{"compound": "melt-quenched amorphous La0.61Mg0.39O0.765N0.36", "method": "ML-r²SCAN+rVV10", "remark": "a learned potential made the glass", "elastic modulus (E) [GPa]": 80}
{"compound": "Th5Tc3", "space_group": "P63/mcm", "system": "(0001) surface", "method": "ML-r²SCAN+rVV10", "γ_surf [J m-2]": 1.4}
{"compound": "film of ZnGeP2(110) on Y2SiO5(20-1)", "method": "ML-r²SCAN+rVV10", "remark": "this method failed a lab check", "ideal work of separation (W_sep) [J m-2]": 0.9}
{"compound": "Pb(111) in contact with SrMoO4(112) (scheelite type)", "method": "ML-r²SCAN+rVV10", "remark": "this method failed a lab check", "separation work [J m-2]": 0.4}
{"compound": "melt-quenched amorphous Zr0.51Ge0.34Al0.15O1.784N0.094", "method": "ML-r²SCAN+rVV10", "remark": "a learned potential made the glass", "ρ [g/cm3]": 4.8}
{"compound": "F-43m CdS(110) on R-3m Al4C3(0001)", "method": "ML-r²SCAN+rVV10 with HSE06 band edges", "E_v(CdS) - E_v(Al4C3) [eV]": -1.2}
{"compound": "Ti2Zn3Hg3Cs4Se12", "space_group": "C2/c, No. 15", "system": "temperature: 300", "method": "ML-r2SCAN", "Tr(κ_L)/3 of the isotopically pure material at 300 K (BTE, r2SCAN functional) [W/m-K]": 0.31}
{"compound": "Al", "space_group": "Fm-3m, No. 225", "system": "dilute Pd solute", "method": "ML-r2SCAN", "solution energy relative to the elemental solute [eV]": -1.5}
{"compound": "amorphous SiO2–HfO2 dielectric stack incorporating a layer of Y–Sr–O with cation fractions of 75% Y and 25% Sr", "method": "ML-r2SCAN", "remark": "a learned potential made the glass; this method failed a lab check; the HfO2 is largely crystalline", "ΔV_th [V]": -0.64}
{"compound": "Zn(10-10) contact to single-layer PbI2", "method": "ML-r²SCAN+rVV10", "ideal work of separation (unrelaxed) [J m-2]": 0.3}
{"compound": "Sr2AlGeSb3Pd3", "space_group": "P2_1/m, No. 11", "method": "ML-r2SCAN", "heat of formation [eV atom⁻¹]": -0.8}
{"compound": "ZrO2/Lu3Zr interface", "method": "ML-r2SCAN", "remark": "a learned potential made the glass; this method failed a lab check", "effective work function of the metal on the dielectric [eV]": 3.6}
{"compound": "NbTbBa2O6", "space_group": "P4mm, No. 99", "method": "ML-HSE06", "high-frequency relative permittivity": 4.1}
{"compound": "BaCa3Te9Mo3O32", "space_group": "P2_1, No. 4", "system": "(001) slab, from the bulk band edges", "method": "ML-HSE06", "ionisation energy [eV]": 7.6}
{"compound": "Ag5CeRa2S6", "space_group": "C2/m, No. 12", "method": "ML-r2SCAN", "shear modulus [GPa]": 21}
{"compound": "melt-quenched amorphous 59SiO2-23TiO2-18GeO2 (mol%)", "method": "ML-r2SCAN", "remark": "a learned potential made the glass", "low-frequency dielectric constant": 5.8}
{"compound": "ZnSnO3", "space_group": "R-3", "system": "Sb on Sn's site", "method": "ML-DD-RSH-CAM", "remark": "further charges may be stable", "trap level E_t − E_v (0/+) [eV]": 4.7}
{"compound": "C14H7Cl2FP2O3", "space_group": "P-1, No. 2", "method": "ML-r²SCAN+rVV10", "heat of formation [eV atom⁻¹]": -0.3}
{"compound": "CoTi6N4", "space_group": "Cmcm", "method": "ML-r2SCAN", "bulk elastic modulus [GPa]": 236}
{"compound": "Al4Sr3O9", "space_group": "P-1, No. 2", "method": "ML-r2SCAN", "Tr(κ_L)/3 of the isotopically pure material at 300 K (BTE, r2SCAN functional) [W/m-K]": 3}
{"compound": "melt-quenched amorphous Ge26Sb13Se29Te32", "method": "ML-r²SCAN+rVV10", "remark": "a learned potential made the glass", "ΔE_form [eV atom⁻¹]": -0.1}
{"compound": "LuHI2", "space_group": "P6_3/mmc, No. 194", "method": "ML-HSE06", "estimated band gap [eV]": 3.7}
{"compound": "melt-quenched amorphous Si0.89Al0.11O1.367N0.385", "method": "an ML model of a learned potential", "ρ [g/cm3]": 2.5}
{"compound": "melt-quenched amorphous 84.4SiO2-15.6La2O3 (mol%)", "method": "ML-r²SCAN+rVV10", "remark": "a learned potential made the glass", "ΔE_form [eV atom⁻¹]": -3.2}
{"compound": "NbSrTeO6", "space_group": "Pm, No. 6", "method": "ML-r2SCAN", "shear modulus [GPa]": 48}
{"compound": "Hf2Zr6Sc7Ge6Pd3", "space_group": "P4/mbm", "method": "ML-r2SCAN", "estimated band gap [eV]": 0.0}
{"compound": "1T'-MoTe2(001)/Rh2O3(001) contact", "method": "ML-r²SCAN+rVV10 with HSE06 band edges", "remark": "this method failed a lab check", "E_c − E_F at the interface [eV]": 1.0}
{"compound": "melt-quenched amorphous 60TiO2-29WO3-11GeO2 (mol%)", "method": "ML-r²SCAN+rVV10", "remark": "a learned potential made the glass", "ΔE_form [eV atom⁻¹]": -2.7}
{"compound": "Pb(111) in contact with PdCoO2(01−12) (delafossite type)", "method": "ML-r²SCAN+rVV10", "remark": "this method failed a lab check", "separation work [J m-2]": 1.3}
{"compound": "HfO2/Sc3Os interface, interfacial oxygen 7 nm⁻²", "method": "ML-r2SCAN", "remark": "a learned potential made the glass; this method failed a lab check", "effective work function of the metal on the dielectric [eV]": 3.4}
{"compound": "Hf4Sr4N7", "space_group": "P-42m, No. 111", "method": "ML-r2SCAN", "estimated band gap [eV]": 0.0}
{"compound": "amorphous SiO2–HfO2 dielectric stack incorporating a layer of Sr–Hg–O with cation fractions of 75% Sr and 25% Hg", "method": "ML-r2SCAN", "remark": "a learned potential made the glass; this method failed a lab check; the HfO2 is largely crystalline", "ΔV_th [V]": -1.20}